Estimated by a model fitted to DFT

crystal & theory & work of interfacial separation [J/m²] \\
\hline
film of Nb2C(100) on Mo2C(010) & ML-predicted r²SCAN+rVV10 & 5.02 \\